A fitted model's guesses for known or invented materials:

[ML-r2SCAN] Ca3YCr4Co4Si8 (P3m1), (11-20) surface: electron work function = 3.93 eV
[ML-r2SCAN with HSE06 band edges] copper diselenide/gallium nitride (000-1) (remark: this method failed a lab check): electron Schottky barrier = 2.22 eV
[ML-r2SCAN+rVV10 with HSE06 band edges] R3m InSe(0001) on P63/mmc WSe2(0001): valence band offset E_v(InSe) − E_v(WSe2) = -0.54 eV
[ML-HSE06] cubic BaLa3H8Cl3 (Fm-3m, No. 225): optical permittivity ε_opt = 4.45
[ML-r2SCAN] FeNb metallic glass (atomic ratio Fe:Nb = 96:4) (remark: a learned potential made the glass): formation energy E_f = 0.13 eV per atom
[ML-r2SCAN] RuOs3 (Pc), (001) surface: ΔE_H* (r2SCAN) = -0.69 eV
[ML-r2SCAN] cubic zinc cobalt antimonide (ZnCoSb) (F-43m, No. 216): electron-phonon resistivity at 300 K = 17.6 μΩ·cm
[ML-r2SCAN] monoclinic hafnium iron phosphide (HfFe3P2) (C2/m, No. 12): bare plasma frequency ω_pl = 1.51 eV
[an ML model of a dielectric-dependent hybrid+SOC] KxAg1−xNbO3 (x = 0.5)/KxNa1−xNbO3 (x = 0.5) heterostructure, coherently strained to (001)-oriented SrTiO3 (remark: this method failed a lab check): valence band offset E_v(K0.5Ag0.5NbO3) − E_v(K0.5Na0.5NbO3) = 0.51 eV
[ML-r2SCAN] Ti6RuRh5 (Immm): estimated bandgap = 0.00 eV
[ML-r2SCAN] cubic MoZn6 intermetallic (Fm-3m, No. 225), neutral Zn vacancy, Zn-rich limit: formation energy E_f = 1.58 eV
[ML-r2SCAN+U] monoclinic Sr4CaCu2V4F28 (C2/m, No. 12): estimated bandgap = 0.55 eV
[ML-r2SCAN+rVV10] orthorhombic Ca5Sb2As2 (Cmce, No. 64): hole effective mass = 0.61 m_e
[ML-r2SCAN] InTe2 (C2/m), (100) surface: ΔE_H* (r2SCAN) = 0.70 eV
[ML-r2SCAN+rVV10] Ru8Se9 (R-3m), Ru and Se on each other's sites, charge: 0: close anti-site pair energy = 3.30 eV
[ML-r2SCAN+rVV10] Cu3Zn4GaAl2Si10S10 (C2/m): shear modulus μ = 40.7 GPa
[ML-HSE06] Ge3N4 (Fd-3m), O on N's site (remark: further charges may be stable): trap level E_t − E_v (+/0) = 3.39 eV
[ML-r2SCAN] rhombohedral SiBi3(01-18) slab (R-3m, No. 166): electron work function = 4.08 eV
[ML-r2SCAN] cubic thallium yttrium fluoride (TlY3F10) (Fm-3m, No. 225) (remark: without LO-TO splitting): highest Γ-point phonon frequency = 492 cm⁻¹
[ML-r2SCAN] cubic BaRuBe12 intermetallic (Fm-3c, No. 226): shear modulus μ = 75 GPa
[ML-r2SCAN] GaPd8 (I4/mmm): estimated bandgap = 0.00 eV
[ML-r2SCAN+U] rhombohedral Mn3SeO6 (R-3, No. 148) (remark: without LO-TO splitting): highest Γ-point phonon frequency = 714 cm⁻¹
[ML-HSE06] SrLaI4N (P3m1): estimated bandgap = 2.88 eV
[ML-r2SCAN] chromium monoboride/aluminum antimonide (001): interface energy = 1.90 J m-2
[ML-r2SCAN] orthorhombic aluminum nickel tin germanide (AlNiSn2Ge2) (Pmma, No. 51): average linear thermal expansion coefficient at 300 K = 12.3 ppm/K
[ML-r2SCAN] tetragonal cesium titanium copper oxide (Cs4Ti2CuO7) (P-42m, No. 111): shear modulus μ = 14.6 GPa
[ML-r2SCAN with hybrid band edges] indium arsenide covered by Ge0.6Ga0.4O1.8 (remark: a learned potential made the glass; this method failed a lab check): conduction band offset E_c(Ge0.6Ga0.4O1.8) − E_c(InAs) = 1.83 eV
[an ML model of the study of adsorption in HSE06+D4 (starting from r2SCAN+rVV10's structures)] tetragonal hafnium rhodium vanadium germanide (Hf2RhV4Ge2) (I4/mmm, No. 139), (001) facet: adsorption energy E_ads of CO calculated using HSE06 with the D4 dispersion correction = -2.06 eV
[ML-r2SCAN with HSE06 band edges] Ta3Sn/aluminum antimonide (110) (remark: this method failed a lab check): electron Schottky barrier = 0.90 eV
[ML-r2SCAN+rVV10 with HSE06 band edges] orthorhombic barium magnesium arsenide (Ba2MgAs2) (Cmc2_1, No. 36), Pd at an interstitial site, in the growth limit that most favours this defect (remark: further charges may be stable): formation energy ΔE_f with the Fermi level at the center of the bandgap = 1.16 eV
[ML-r2SCAN+rVV10] Ir7As5Te2Se9 (P1), (1-10) surface: E_surf = 1.28 J m-2
[ML-r2SCAN+rVV10] calcium oxide (100) [Fm-3m] on a gallium oxide (0001) [R-3c] substrate, fit 2 (remark: this method failed a lab check): interfacial work of separation = 1.45 J m-2